| formula | space group | method | result |
|---|---|---|---|
| LaZrNi6 | No. 123 | ML-r²SCAN | imaginary part of the relative permittivity at 633 nm 36.2 |
| Zr3AuZn3 | No. 44 | ML-r²SCAN | ρλ along the worst axis 50.2 ×10⁻¹⁶ Ω m² |